| Compound | System | Theory | Remark | (-/0) acceptor level above the valence band [eV] |
|---|---|---|---|---|
| stannite Ag2CdSnS4 | Cr at the Sn position (Cr_Sn) | ML-HSE06 | further charges may be stable | 0.88 |